ML-r2SCAN meta-GGA gives ZrCaN2 in No. 59 an electron effective mass of 0.34 m₀.

ML-HSE06 with spin–orbit coupling predicts that the GaAs0.5625P0.3125Sb0.125/InxAl1−xAs (x = 0.75) heterojunction, (001) orientation, at the in-plane lattice constant of InP (remark: this method failed a lab check) has a valence band offset Ev(GaAs0.5625P0.3125Sb0.125) − Ev(In0.75Al0.25As) of 0.28 eV.

ML-r²SCAN, quasi-harmonic to first order gives AlF2 in No. 191 a mean linear thermal expansion coefficient at 300 K from r2SCAN of 15.7 ×10⁻⁶ K⁻¹.

an ML model of the study of a defect (r²SCAN, against HSE06's band edges, with one trapped carrier's self-interaction removed) gives a sulfur-site vacancy in SnSO4 in No. 14 (remark: further charges may be stable) a defect formation enthalpy at mid-gap EF under the growth conditions most favourable to the defect of 2.73 eV.

ML-r²SCAN+rVV10 gives a two-layer CrOCl slab (remark: this method failed a lab check) an interlayer separation energy of 0.238 J m⁻².

ML-r²SCAN+U predicts that U2O2Br5 in No. 65 has an enthalpy of formation of -2.16 eV atom⁻¹.

ML-r2SCAN meta-GGA predicts that the (100) surface of In2CdS4 in No. 38 (from the bulk band edges) has an ionization potential of 6.25 eV.

ML-r²SCAN+rVV10 predicts that Ce3La3Sb4Te4 in No. 164 has a rigidity modulus of 25.6 GPa.

ML-r²SCAN+rVV10 gives KI (110)/Cu3Al (021) (remark: this method failed a lab check) a work of interfacial separation of 0.50 J m⁻².

ML-r²SCAN+rVV10 predicts that the (001) surface of BaLa2Se4 in I-42d (from the bulk band edges) has an ionization potential of 4.76 eV.

ML-r²SCAN+rVV10 gives Gd2NBr3 in No. 2 a valence-band hole effective mass of 3.4 m₀.

ML-r²SCAN with HSE06 band edges predicts that N on O's site in LiGeBO4 in I-4 (remark: further charges may be stable) has a (1+/0) charge transition level above the VBM of 1.36 eV.